These calculated values have been blurred a little, so none is exact

When Nb at the Hf position paired with Sc at the Hf position in monoclinic hafnia in P2$_{1}$/c is calculated with approximate HSE06, the pair binding energy (positive if bound) for Nb$_{Hf}^{+}$ + Sc$_{Hf}^{0}$ -> (Nb$_{Hf}$-Sc$_{Hf}$)$^{+}$ is 0.43 eV.
When B at the Ga position paired with a Be interstitial in α-gallium nitride is calculated with approximate HSE06, the pair binding energy (positive if bound) for B$_{Ga}^{0}$ + Be$_{i}^{2+}$ + 2 e⁻ -> (B$_{Ga}$-Be$_{i}$)$^{0}$ is 1.73 eV.
We ran approximate HSE06 on Ga at the Al position paired with a vacant O site in alpha-aluminum oxide and found that its pair binding energy (positive if bound) for neutral defects is 0.55 eV.
We ran approximate HSE06 on C at the O position paired with Zr at the Si position in low quartz (silica) (remark: C_O–Zr_Si(+2) may not be converged) and found that its pair binding energy (positive if bound) for C$_{O}^{2+}$ + Zr$_{Si}^{0}$ -> (C$_{O}$-Zr$_{Si}$)$^{2+}$ is 1.26 eV.
We ran approximate HSE06 on Ga at the Zr position paired with Sr at the Zr position in monoclinic zirconium dioxide in P2$_{1}$/c (remark: the host may rearrange around Ga_Zr–Sr_Zr(-1); the host may rearrange around Sr_Zr(0)) and found that its pair binding energy (positive if bound) for Ga$_{Zr}^{-}$ + Sr$_{Zr}^{0}$ -> (Ga$_{Zr}$-Sr$_{Zr}$)$^{-}$ is 1.88 eV.